Estimates for ideal, clean interfaces

I4/mcm CoSn2(100) on Pm-3m VRh3(110)
functional: surrogate r2SCAN+rVV10
separation work: 4.31 J/m²

I4/mmm HfH₂(101)/Fm3̄m HgPo(110)
functional: surrogate r2SCAN+rVV10
separation work: 1.68 J/m²

P6₃/mcm Ti₅Si₃(101̄0)/P4/mmm CoPt(100)
functional: surrogate r2SCAN+rVV10
separation work: 5.2 J/m²

P63/mmc Co(0001) on Cmcm Ca3VN3(001)
functional: surrogate r2SCAN+rVV10
remark: this method failed a lab check: work of separation
separation work: 1.92 J/m²

P3̄m1 ZrTe₂(0001)/P6/mmm ScB₂(0001)
functional: surrogate r2SCAN+rVV10
separation work: 1.72 J/m²

Fm3̄m TiN(100)/Pm3̄m RbAu(100)
functional: surrogate r2SCAN+rVV10
remark: this method failed a lab check: work of separation
separation work: 0.72 J/m²

P6₃/mmc Nb₂GaC(0001)/P3̄m1 Rb₂PtC₂(101̄0)
functional: surrogate r2SCAN+rVV10
remark: this method failed a lab check: work of separation
separation work: 0.52 J/m²

I4/mmm WSi2(110) on Cmcm TaB(010)
functional: surrogate r2SCAN+rVV10
separation work: 5.08 J/m²

Pm-3m NbO(100) on Pnma TiB(001)
functional: surrogate r2SCAN+rVV10
separation work: 5.87 J/m²

P6₃/mmc Nb₂GaC(0001)/P6̄m2 MoP(101̄1)
functional: surrogate r2SCAN+rVV10
separation work: 4.53 J/m²

Pm3̄m LuPd(110)/Cmcm YSi(010)
functional: surrogate r2SCAN+rVV10
separation work: 1.71 J/m²

NiAl(110)/RuB₂(210)
functional: surrogate r2SCAN+rVV10
remark: this method has passed no lab check, and failed one on pairs that react
ideal work of separation (W_sep): 3.22 J/m²

Ibam Ti₆Ge₅(010)/Pm3̄m SrHg(100)
functional: surrogate r2SCAN+rVV10
separation work: 1.94 J/m²

TiN(001)/MoSi-terminated Mo₃Si(001)
functional: surrogate r2SCAN+rVV10
remark: this method has passed no lab check, and failed one on pairs that react
ideal work of separation (W_sep): 2.25 J/m²

Fm3̄m Rh(110)/P6₃mc Ru₇B₃(112̄0)
functional: surrogate r2SCAN+rVV10
separation work: 5.02 J/m²

Pm-3m RuAl(111) on P-31m Ta2N(11-2-1)
functional: surrogate r2SCAN+rVV10
separation work: 4.59 J/m²